AlGaAs (37.5% Al)/AlAsP (50% P) heterostructure, coherently strained to (001)-oriented GaAs by ML-HSE06 + spin-orbit coupling (remark: this method failed a lab check) => electron barrier from the first layer into the second -0.45 eV
InGaAs (31.25% In)/AlP heterostructure, coherently strained to (001)-oriented AlSb by ML-HSE06 + spin-orbit coupling (remark: this method failed a lab check) => electron barrier from the first layer into the second 0.40 eV
InAsP (43.75% P)/AlAsSb (37.5% Sb) heterostructure, coherently strained to (001)-oriented GaAs by ML-HSE06 + spin-orbit coupling (remark: this method failed a lab check) => electron barrier from the first layer into the second 0.51 eV
Ge/SiGe (93.75% Ge) heterostructure, coherently strained to (001)-oriented Si0.46875Ge0.53125 by ML-HSE06 + spin-orbit coupling (remark: this method failed a lab check) => electron barrier from the first layer into the second -0.01 eV
SiGe (40.625% Ge)/SiGe (87.5% Ge) heterostructure, coherently strained to (001)-oriented Si0.5Ge0.5 by ML-HSE06 + spin-orbit coupling (remark: this method failed a lab check) => electron barrier from the first layer into the second 0.29 eV
Zn0.6875Mg0.3125S0.1875Se0.8125/Al heterostructure, coherently strained to (110)-oriented GaAs by ML-HSE06 + spin-orbit coupling (remark: this method failed a lab check) => electron barrier from the first layer into the second 0.08 eV
In0.75Ga0.25As0.5625P0.4375/Hg0.375Mg0.625S on AlSb(001) by ML-HSE06 + spin-orbit coupling (remark: this method failed a lab check) => electron barrier from the first layer into the second 0.32 eV
Zn0.8125Cd0.1875S0.25Se0.75/AlAs0.4375P0.5625 on GaAs0.25P0.75(001) by ML-HSE06 + spin-orbit coupling (remark: this method failed a lab check) => electron barrier from the first layer into the second -0.06 eV